Machine-learning estimates, not calculations

Formula, Symmetry, Case, Method, Remark, Result
β-Si3N4, #176, (v_Si + Li_Si) complex, surrogate HSE, shallow levels aren't counted, transition level below conduction band (-2/-3) 3.36 eV
baddeleyite (ZrO2), -, (Cd_Zr + Ag_Zr) complex, ML-HSE, shallow levels aren't counted, transition level below conduction band (+2/+1) 5.09 eV
alpha-quartz SiO2, #154, (Y_Si + C_Si) complex, ML-HSE, shallow levels aren't counted, transition level below conduction band (0/-1) 5.4 eV
sapphire (Al2O3), -, (Lu_Al + C_O) complex, ML-HSE, shallow levels aren't counted, transition level below conduction band (+6/+4) 7.19 eV
bixbyite In2O3, -, (v_O + As_O) complex, ML-predicted HSE, shallow levels aren't counted, transition level below conduction band (+5/+3) 1.65 eV
zinc-blende SiGe, #216, "(N_i + B_Si) complex, an ordered alloy", ML-estimated HSE, shallow levels aren't counted, transition level below conduction band (0/-1) 0.43 eV
ferroelectric orthorhombic HfO2, -, (Se_O + B_Hf) complex, estimated HSE, shallow levels aren't counted, transition level below conduction band (+7/+5) 5.6 eV
rutile SnO2, P42/mnm, Zr on Sn's site next to a vacancy of Sn, ML-estimated HSE, shallow levels aren't counted, transition level below conduction band (-3/-4) 0.24 eV
diamond cubic Si, Fd-3m, Ag on Si's site next to Ag on Si's site, ML-estimated HSE, shallow levels aren't counted, transition level below conduction band (0/-1) 0.46 eV
zinc-blende AlAs, F-43m, Br on As's site next to a vacancy of As, ML-estimated HSE, shallow levels aren't counted, transition level below conduction band (0/-1) 0.33 eV
BN, F-43m, Hf on B's site next to interstitial Cu, ML-HSE, shallow levels aren't counted, transition level below conduction band (+2/+1) 2.23 eV
2H-MoS2, -, (Li_i + Mg_Mo) complex, ML-estimated HSE, shallow levels aren't counted, transition level below conduction band (0/-1) 1.32 eV
zircon-type HfSiO4, -, (Si_Hf + C_Hf) complex, ML-estimated HSE, shallow levels aren't counted, transition level below conduction band (0/-2) 2.64 eV
cubic Y2O3, Ia-3, "Mn on Y's site next to interstitial vanadium (V, which isn't a vacancy)", estimated HSE, shallow levels aren't counted, transition level below conduction band (+4/+3) 5.15 eV
HfZrO4, #7, "(H_i + I_O) complex, an ordered alloy", ML-predicted HSE, shallow levels aren't counted, transition level below conduction band (+8/+6) 5.34 eV
AlN, -, (O_N + Br_N) complex, ML-predicted HSE, shallow levels aren't counted, transition level below conduction band (+1/-1) 0.67 eV